These calculated values have been blurred a little, so none is exact.

For Ni with Ir in solid solution (900 K), the approximate r2SCAN meta-GGA free energy of segregation to grain boundaries is -0.4 eV.
What does approximate r2SCAN meta-GGA give for the free energy of segregation to grain boundaries of Ta with In in solid solution (450 K)? -0.21 eV.
If you need the free energy of segregation to grain boundaries for Ti with K in solid solution (500 K), approximate r2SCAN meta-GGA gives about -0.22 eV.
Modelling Au with Si in solid solution (750 K) with approximate r2SCAN meta-GGA, one finds that the free energy of segregation to grain boundaries is about -0.6 eV.
With approximate r2SCAN meta-GGA, the free energy of segregation to grain boundaries for Ag with Zr in solid solution (700 K) is -0.1 eV.
The approximate r2SCAN meta-GGA number for the free energy of segregation to grain boundaries of Ni with Sn in solid solution (400 K) is about -0.86 eV.
Our approximate r2SCAN meta-GGA estimate of the free energy of segregation to grain boundaries for Ti with Br in solid solution (750 K) is about -0.9 eV.
Approximate r2SCAN meta-GGA | Hg in Pt at 500 K | free energy of segregation to grain boundaries | about -0.24 eV
The entry for Co with H in solid solution (550 K) records the approximate r2SCAN meta-GGA free energy of segregation to grain boundaries as about -0.5 eV.
Modelling Ta with Os in solid solution (700 K) with approximate r2SCAN meta-GGA, one finds that the free energy of segregation to grain boundaries is -0.5 eV.
With approximate r2SCAN meta-GGA, the free energy of segregation to grain boundaries for Re in Ru at 800 K is about 0.2 eV.
Entry for Se in Ru at 550 K: approximate r2SCAN meta-GGA free energy of segregation to grain boundaries = about -1.15 eV.
Evaluating the free energy of segregation to grain boundaries for Au in Ru at 900 K with approximate r2SCAN meta-GGA gives -0.73 eV.
What does approximate r2SCAN meta-GGA give for the free energy of segregation to grain boundaries of Al with Cr in solid solution (850 K)? -0.30 eV.
The table lists the approximate r2SCAN meta-GGA free energy of segregation to grain boundaries for W with Pt in solid solution (800 K) as about -1.6 eV.
